Machine-learning estimates, not calculations

{"formula": "diamond cubic Si", "sg": "Fd-3m", "case": "Mn_i-F_i pair", "xc": "estimated HSE06", "remark": "shallow levels aren't counted", "transition level above valence band (+1/0) [eV]": 0.61}
{"formula": "w-AlN", "case": "Fe_i-Zr_Al pair", "xc": "ML-estimated HSE06", "binding energy (positive if they attract) (Zr_Al(-1) + Fe_i(0) → Zr_Al–Fe_i(-1)) [eV]": 1.05}
{"formula": "wurtzite GaN", "case": "K_i-Sn_Ga pair", "xc": "surrogate HSE06", "binding energy (positive if they attract) (Sn_Ga(+1) + K_i(+1) → Sn_Ga–K_i(+2)) [eV]": -0.45}
{"formula": "4H-SiC", "sg": "P63mc", "case": "Sc on Si's site next to interstitial N", "xc": "ML-predicted HSE06", "remark": "shallow levels aren't counted", "transition level above valence band (+1/0) [eV]": 0.62}